Estimated by a model fitted to DFT

PdSi(011) (Pnma)/Ni3Se2(10-11) (R32) | ML-r²SCAN+rVV10 | work of separation per unit area: 1.46 J/m2
Ag(111) on ZnO(11−20) (wurtzite structure) | ML-r²SCAN+rVV10 (remark: this method failed a lab check: a work of adhesion's change between two substrates) | interface separation energy: 1.02 J/m2
SrTe(100) (Fm-3m)/TeO2(101) (P41212) | ML-r²SCAN+rVV10 | work of separation per unit area: 0.75 J/m2
Se(10-10) (P3121)/CuGaS2(101) (I-42d) | ML-r²SCAN+rVV10 | work of separation per unit area: 0.45 J/m2
P63/mmc Lu(10-11) on Cmmm Ta5B6(010) | ML-r²SCAN+rVV10 | work of separation per unit area: 4.36 J/m2
Sr(111)/Pt-terminated PtCoO2(0001) stack | ML-r²SCAN+rVV10 (remark: this method has passed no lab check, and failed one on pairs that react) | interface separation energy: 3.65 J/m2
MgPd(110) (Pm-3m)/MoP(10-11) (P-6m2) | ML-r²SCAN+rVV10 | work of separation per unit area: 2.86 J/m2
P6/mmm YSi2(11-20) on Pnma YF3(101) | ML-r²SCAN+rVV10 (remark: this method failed a lab check: work of separation) | work of separation per unit area: 0.64 J/m2
P21/c SrNb2O6(010) on Pa-3 SrN2O6(110) | ML-r²SCAN+rVV10 | work of separation per unit area: 0.77 J/m2
Mn5Ge3(10-10) (P63/mcm)/CoB(001) (Pnma) | ML-r²SCAN+rVV10 | work of separation per unit area: 3.28 J/m2
Fe(110)/BaO(001) stack | ML-r²SCAN+rVV10 (remark: this method failed a lab check: a work of adhesion's change between two substrates) | interface separation energy: 0.92 J/m2
LaGa2(0001) (P6/mmm)/LaRu2(100) (Fd-3m) | ML-r²SCAN+rVV10 | work of separation per unit area: 2.9 J/m2